Properties predicted by machine learning (not simulated directly)

ML-HSE06, of the electrons alone, at long wavelengths run on ordered Ba0.5Ca0.5Bi2O4 [R3m] finished: refractive index = 2.22
ML-DFT-r2SCAN run on NdScO3 [Pnma] finished: refractive index = 2.12
ML-DFT-HSE06 run on Ba2Sn6O13 [C2/m] finished: refractive index = 1.97
ML-DFT-r2SCAN run on Ag4As2S7 [C2/c] finished: refractive index = 2.66
ML-DFT-HSE06 run on CaV4O9 [P4/n] finished: refractive index = 1.92
ML-DFT-r2SCAN run on TaNbSi2N6 [Pbcn] finished: refractive index = 2.68
ML-DFT-r2SCAN run on Ba3 N16 Ti6 W1 Zn6 [P2_1] finished: refractive index = 2.58
ML-DFT-r2SCAN run on As6 Ca4 O19 [P-1] finished: refractive index = 1.83